Estimated by a model fitted to DFT

We ran ML-estimated DFT-r2SCAN on the Co–vacancy pair moving on the Si sublattice in Si (doubly positive) and found that its migration barrier is 1.51 eV.
When interstitial vanadium diffusion in monoclinic HfO₂ (P2₁/c) (triply positive) is calculated with estimated DFT-HSE06, the migration barrier is 2.6 eV.
We ran estimated DFT-r2SCAN on the Te–vacancy pair moving on the C sublattice in diamond-cubic C (Fd3̄m) (singly positive) and found that its migration barrier is 10.88 eV.
We ran ML-estimated DFT-HSE06 on Tiᵢ migration in CdTe (doubly positive) and found that its migration barrier is 1.04 eV.
We ran ML-predicted DFT-r2SCAN on Nᵢ migration in GaP (singly negative) and found that its migration barrier is 1.42 eV.
When the vanadium–vacancy pair moving on the Si sublattice in 3C-SiC (F4̄3m) (doubly negative) is calculated with ML-DFT-r2SCAN, the migration barrier is 3.84 eV.
When Geᵢ migration in bixbyite Sc₂O₃ (Ia3̄) (net charge 0) is calculated with ML-DFT-r2SCAN, the migration barrier is 1.06 eV.
When Sbᵢ migration in AlN (triply positive) is calculated with estimated DFT-HSE06, the migration barrier is 2.15 eV.
We ran ML-DFT-r2SCAN on Alᵢ migration in cuprite Cu₂O (Pn3̄m) (singly positive) and found that its migration barrier is 0.92 eV.
When the Ge–vacancy pair moving on the Zn sublattice in ZnO (net charge 0) is calculated with estimated DFT-r2SCAN, the migration barrier is 1.62 eV.
We ran estimated DFT-r2SCAN on Asᵢ migration in fluorite-type CaF₂ (Fm3̄m) (triply positive) and found that its migration barrier is 2.05 eV.
When Cuᵢ migration in ordered ferroelectric HfZrO₄ (Pc) (singly negative) is calculated with surrogate DFT-r2SCAN, the migration barrier is 1.19 eV.
When the Sn–vacancy pair moving on the Ni sublattice in fluorite-type NiSi₂ (Fm3̄m) is calculated with surrogate DFT-r2SCAN, the migration barrier is 3.6 eV.
When Sᵢ migration in InP (doubly negative) is calculated with surrogate DFT-r2SCAN, the migration barrier is 1.12 eV.
When Wᵢ migration in garnet Y₃Al₅O₁₂ (Ia3̄d) (net charge 0) is calculated with surrogate DFT-HSE06, the migration barrier is 1.24 eV.
When Crᵢ migration in monoclinic ZrO₂ (P2₁/c) (doubly positive) is calculated with ML-DFT-HSE06, the migration barrier is 2.64 eV.
When Mo migration by the vacancy mechanism in TiN (Fm-3m) (rock-salt, on N's site, paired with a vacancy of N) is calculated with surrogate DFT-r2SCAN, the migration barrier is 3.74 eV.
When Wᵢ migration in orthorhombic YF₃ (Pnma) (triply positive) is calculated with ML-estimated DFT-HSE06, the migration barrier is 2.06 eV.
We ran ML-estimated DFT-r2SCAN on Cᵢ migration in Ge (doubly negative) and found that its migration barrier is 0.64 eV.
We ran ML-predicted DFT-HSE06 on interstitial vanadium diffusion in hexagonal La₂O₃ (P3̄m1) (net charge 0) and found that its migration barrier is 1.36 eV.
When the H–vacancy pair moving on the Ta sublattice in rock-salt TaC (Fm3̄m) is calculated with ML-DFT-r2SCAN, the migration barrier is 3.77 eV.
When P migration by the interstitial mechanism in MoS2 (P63/mmc) (bulk 2H, charge 0) is calculated with ML-predicted DFT-r2SCAN, the migration barrier is 0.81 eV.
We ran surrogate DFT-r2SCAN on Znᵢ migration in corundum Al₂O₃ (R3̄c) (net charge 0) and found that its migration barrier is 1.45 eV.
We ran estimated DFT-r2SCAN on Cᵢ migration in rutile SnO₂ (P4₂/mnm) (doubly positive) and found that its migration barrier is 1.25 eV.
We ran ML-predicted DFT-r2SCAN on Ba migration by the vacancy mechanism in GaN (P63mc) (wurtzite, on Ga's site, paired with a vacancy of Ga, charge -4) and found that its migration barrier is 2.68 eV.
When Wᵢ migration in β-Ga₂O₃ (C2/m) (triply positive) is calculated with ML-predicted DFT-r2SCAN, the migration barrier is 1.39 eV.